Estimates, from a fitted model

For each compound: ML-estimated modulus of elasticity [GPa]; ML-estimated thermal conductivity [W/(m K)]; ML-estimated Debye temperature [K]; ML-estimated temperature of fusion [K]; ML-estimated bulk modulus [gigapascals]
C9 N1 Sc2 V8, 383 19.4 802 2500 230
Ge1 S3, 26.3 3.42 217 670 13.8
Ho2 Nb1 O7 Pr1, 191 0.87 431 2300 139
cubic Ni0.86Cu0.14 (No. 225), 204 156 446 1600 177
Co0.1Rh0.9, 355 95 466 1900 260
NbNiSb, 157 7.7 298 1600 142
CrCoNi0.4Cu0.6, 218 28.0 462 1400 175
Cr2C3, 324 19.6 765 2000 251
K0.75Ba0.25Fe2As2, 71 2.73 261 1400 49.8
Ga1 Sr1, 46.3 11.3 232 1100 32.3
C1 Cu3, 138 30.2 351 1200 139
Eu0.92Co4Sb3.33Sn8.67, 126 5.1 270 1100 90
Ta0.42Mn0.58 (R-3m), 253 7.0 355 1900 190
Ba3 Nb2 O14 Zr3, 173 1.32 437 2200 119
Ga1 Mn2 Se2, 50.0 3.39 208 1100 36.5
Au5 Sb1, 55 30.9 137 910 119